Output of a DFT surrogate.

Li20H11F2NO2 (space group P-1) was studied in ML-HSE, where its predicted VBM–CBM gap equals 4.33 eV.
The (111) surface of Rb6Na3Np3Te4S8 (space group Pbcm) was studied in an ML model of the study of adsorption in HSE06+D4 (starting from r2SCAN+rVV10's structures), where its ΔE_ads of H (HSE06-D4) equals -0.36 eV.
C12H10O2PbS2 (space group P21/c, monoclinic) was studied in ML-r2SCAN and r2SCAN+rVV10, where its ion-clamped dielectric constant equals 3.97.
caesium pentafluorotellurate(IV) (space group Pnma, orthorhombic) was studied in ML-r2SCAN+rVV10, where its effective hole mass equals 9.5 mₑ.
Within ML-r²SCAN, amorphous Ti69Hf15Al10Cu6 oxide (remark: a learned potential made the glass) is found to have a static dielectric constant of 25.3.
single-layer ZrS3 on an As(01-12) electrode was studied in ML-r2SCAN+rVV10, where its energy per unit area to separate the interface into unrelaxed slabs equals 0.35 J/m^2.
Within ML-r2SCAN+rVV10, PrB6(111)/CuAlSe2(101) (remark: this method failed a lab check) is found to have an ideal work of separation (W_sep) of 0.73 J/m^2.
A substitutional germanium impurity at the hafnium site (GeHf) in HfO6Pb2Ti (space group P-1, triclinic) was studied in ML-r2SCAN with HSE06 band edges (remark: further charges may be stable), where its (+/0) CTL above the VBM equals 0.36 eV.
HfPd on amorphous HfO2 was studied in ML-r²SCAN (remark: a learned potential made the glass; this method failed a lab check), where its WF_eff equals 3.59 eV.
Within ML-r2SCAN+rVV10 with HSE06 band edges, KF(100)/Ba2ZnN2(001) is found to have a VBM of the film relative to the substrate of -6.10 eV.
Within ML-r2SCAN+rVV10, a-Si0.86Sc0.14O1.93 (remark: a learned potential made the glass) is found to have an energy of formation from the elements of -3.05 eV/atom.
AlBeFe2 (space group P4/nmm, tetragonal) was studied in ML-r2SCAN, quasi-harmonic to first order, where its mean linear thermal expansion coefficient at 300 K from r2SCAN equals 11.1 ppm/K.
AuBiO3 (space group P-1, triclinic) was studied in ML-r²SCAN, where its electron effective mass equals 1.07 mₑ.
AlN(0001) covered by Mo3Si was studied in ML-r²SCAN, where its γ_int equals 2.63 J/m^2.
Within ML-HSE, BGeO8PTi (space group P31, trigonal) is found to have an enthalpy of formation of -2.39 eV/atom.
TiN(001) on LaScO3(001) (orthorhombic perovskite structure) was studied in ML-r2SCAN+rVV10 with HSE06 band edges, where its Ec − EF at the interface equals 1.67 eV.